Rough figures, taken from calculations and perturbed at random

Within approximate HSE06, the S_N-V_N complex in wurtzite GaN in P63mc is found to have a transition level above valence band (+1/0) of 2.27 eV.
Within approximate HSE06, W substituting for Hf in the first coordination shell of a single Mg atom replacing Hf in Hf0.5Zr0.5O2 in hafnia's polar orthorhombic form, with Hf and Zr in alternate (001) planes is found to have a transition level above valence band (-1/-2) of 3.79 eV.
Chlorine at a sulfur site next to a niobium atom occupying a molybdenum site in bulk 2H-MoS2 was studied in approximate HSE06, where its location of ε(0/-1) above the valence band edge equals 1.76 eV.
Within approximate HSE06, an empty Al lattice site immediately neighbouring the Cl_O substitutional defect in α-Al2O3 in R-3c (remark: Cl_O–v_Al can rearrange into a lower defect) is found to have a +1/0 ionization level above the VBM of 0.73 eV.
Ta substituting for Hf paired with a H atom at an interstitial site in monoclinic HfO2 was studied in approximate HSE06, where its 0/-1 charge-state transition energy above the VBM equals 5.06 eV.
Within approximate HSE06, a vacancy of Si next to interstitial H in 4H-SiC (remark: v_Si–H_i(+1) can rearrange into a lower defect; v_Si–H_i can rearrange into a lower defect; at or just beyond a band edge in HSE06) is found to have a transition level above valence band (+1/0) of -0.24 eV.
Sn at a site normally held by Ga as a nearest neighbour of substitutional Cu on the Ga site in zinc-blende GaAs was studied in approximate HSE06 (remark: at or just beyond a band edge in HSE06), where its energy of the +1/0 transition above the valence band top equals -0.03 eV.
Within approximate HSE06, a complex of Si on the La site and an O_i interstitial in hexagonal La2O3 is found to have a transition level above valence band (+1/-1) of 1.63 eV.